ML-r2SCAN, quasi-harmonic to first order gives Zr₂Sc₄AlCsN₈ [No. 166] an αV/3 at 300 K (r2SCAN) of 9.2 10⁻⁶/K.